Q: What does ML-hybrid DFT (HSE06) give for Ba₂CaO₃ in Immm, No. 71?
A: The predicted smallest valence-to-conduction band separation at the same k-point is 3.52 eV.

Task: estimate the ML-DFT (r2SCAN) result for RbPtAtO₆ in P312, No. 149.
Answer: predicted smallest valence-to-conduction band separation at the same k-point 1.27 eV

Task: estimate the ML-hybrid DFT (HSE06) result for Ga₃AsS₃ in Cm, No. 8.
Answer: predicted smallest valence-to-conduction band separation at the same k-point 1.89 eV

Q: What does ML-r2SCAN+U+rVV10 give for Cu₂TeWSe₂O₁₄ in P2₁/c, No. 14?
A: The predicted smallest valence-to-conduction band separation at the same k-point is 1.97 eV.

Q: What does ML-DFT (r2SCAN) give for Ba₂AuTaO₆ in P2₁/m, No. 11?
A: The predicted smallest valence-to-conduction band separation at the same k-point is 1.57 eV.

Q: What does ML-hybrid DFT (HSE06) give for ZnGdRhO₄ in Imma, No. 74?
A: The predicted smallest valence-to-conduction band separation at the same k-point is 2.52 eV.

Q: What does ML-DFT (r2SCAN) give for SrNi(CN)₄ in P4₂/mcm, No. 132?
A: The predicted smallest valence-to-conduction band separation at the same k-point is 2.62 eV.

Q: What does ML-hybrid DFT (HSE06) give for FHg₂BO₃ in Pmmn, No. 59?
A: The predicted smallest valence-to-conduction band separation at the same k-point is 2.59 eV.

Task: estimate the ML-r2SCAN+U result for MgWO₃ in Cc, No. 9.
Answer: predicted smallest valence-to-conduction band separation at the same k-point 1.58 eV

Task: estimate the ML-hybrid DFT (HSE06) result for CsRbSc₂Br₈ in P1̄, No. 2.
Answer: predicted smallest valence-to-conduction band separation at the same k-point 4.61 eV

Q: What does ML-hybrid DFT (HSE06) give for NaCdGaS₃ in Cm, No. 8?
A: The predicted smallest valence-to-conduction band separation at the same k-point is 2.76 eV.

Task: estimate the ML-r2SCAN+rVV10 result for Ge₂₂H₁₄Br₈O₁₄ in P1̄, No. 2.
Answer: predicted smallest valence-to-conduction band separation at the same k-point 2.24 eV